Task: estimate the ML-r²SCAN result for GeSi2 in R-3m.
Answer: formation energy 0.0 eV per atom

Task: estimate the ML-r2SCAN+U result for MgMn6BO12 in Fddd.
Answer: estimated band gap 0.6 eV

Task: estimate the ML-r²SCAN result for In3Cu4AgY2 in P-4m2.
Answer: shear modulus 20 GPa

Q: What does ML-r2SCANh give for AgGaLaKTe6 in P1?
A: The estimated band gap is 1.3 eV.